# Estimates from a network trained on simulations for known or invented materials

## orthorhombic Au2Ag2La3Si4 [Immm, No. 71]
ML-r²SCAN results
minimum Drude plasma frequency over polarization directions: 2.5 eV